According to ML-HSE06, amorphous La51Ta32Si17 oxide (remark: a learned potential made the glass) has an estimated E_gap (incl. tail states) of 5.2 eV.